A fitted model's guesses for known or invented materials (not simulated directly):

With ML-DFT-r2SCAN, we obtain for rhombohedral Ba$_{2}$Cu$_{6}$GaCo (R$\bar{3}$m, rhombohedral) a ρ$_{0λ}$ product of 27 ×10⁻¹⁶ Ω m².

With ML-DFT-r2SCAN, we obtain for cubic AgSc$_{5}$S$_{8}$ (F$\bar{4}$3m, cubic) an ω$_{LO}$,max of 398 cm-1.

With ML-DFT-r2SCAN, we obtain for Mn4Si6AgIr15 (P4/mmm) a transverse contraction ratio of 0.31.

With ML-r2SCAN with HSE06's shift, we obtain for a-Y$_{0.6}$Ta$_{0.4}$O$_{1.9}$ (remark: a learned potential made the glass; this method failed a lab check) a refractive index (633 nm) of 2.05.